Estimates for ideal, clean interfaces

ML-estimated r2SCAN+rVV10 gives a Ce(001) coating on V-terminated A15-structured V₃Si(111) (remark: this method has passed no lab check, and failed one on pairs that react) a reversible work per unit area to separate the interface into two free surfaces of 3.2 J/m².

ML-estimated r2SCAN+rVV10 gives tetragonal Hf₂Ge(112) deposited on cubic TmMg(110) a work per unit area to separate the interface into two free surfaces of 2.8 J/m².

ML-estimated r2SCAN+rVV10 predicts that cubic TbHg(111) deposited on cubic MgAu(111) has a work per unit area to separate the interface into two free surfaces of 2.3 J/m².

ML-estimated r2SCAN+rVV10 predicts that monoclinic MgMoO₄(110) deposited on orthorhombic TlI(010) has a work per unit area to separate the interface into two free surfaces of 0.3 J/m².